Sn$_{0.125}$Ge$_{0.875}$/Ge$_{0.28125}$Si$_{0.71875}$ heterojunction, (001) orientation, at the in-plane lattice constant of Si$_{0.5}$Ge$_{0.5}$ | ML-HSE06 + spin-orbit coupling (remark: this method failed a lab check) | valence band step from Si$_{0.71875}$Ge$_{0.28125}$ to Ge$_{0.875}$Sn$_{0.125}$ 0.9 eV
strontium ruthenium oxide SrRu$_{2}$O$_{6}$ (space group P$\bar{3}$1m), diffusion of interstitial Sr, ion charge: 2, path: the easiest | ML-HSE06 on a learned potential's paths | diffusion barrier 0.9 eV
Ta2AlC on InAs(001) | ML-r²SCAN | interfacial energy 0.6 J m⁻²
CdCuAgSiS$_{4}$ (space group I$\bar{4}$), Cu-site vanadium | ML-HSE06 (remark: further charges may be stable) | (+/0) defect level above the top of the valence band 2.0 eV